Q: What does ML-r²SCAN give for Au$_{3}$Sb$_{2}$Te$_{2}$ (Iba2)?
A: The plasmonic quality −ε1/ε2 at 633 nm is 0.14.

Task: estimate the ML-r²SCAN+rVV10 shifted to the HSE06 gap result for Ag$_{6}$Hg$_{5}$I$_{15}$Cl (P1).
Answer: birefringence at 589 nm 0.157